Estimates from a network trained on simulations for known or invented materials (not first-principles results).

When a vacant fluorine site (Va$_{\mathrm{F}}$) in cubic CaF$_{6}$Ir [Fm-3m] is calculated with ML-DD-RSH-CAM (remark: further charges may be stable), the donor level (0/1+) above E$_{v}$ is 3.3 eV.

We ran ML-r²SCAN with HSE06 band edges on cobalt on the beryllium site (Co$_{\mathrm{Be}}$) in hexagonal Be$_{4}$O$_{7}$Te [P6$_{3}$mc] (remark: further charges may be stable) and found that its donor level (0/1+) above E$_{v}$ is 1.6 eV.

We ran ML-r²SCAN with HSE06 band edges on Br on O's site in Mg3ZnO4 [Cm] (remark: further charges may be stable) and found that its donor level (0/1+) above E$_{v}$ is 4.2 eV.

When an oxygen self-interstitial (O$_{\mathrm{i}}$) in rhombohedral strontium orthoarsenate [R-3m] is calculated with ML-DD-RSH-CAM (remark: further charges may be stable), the donor level (0/1+) above E$_{v}$ is 2.8 eV.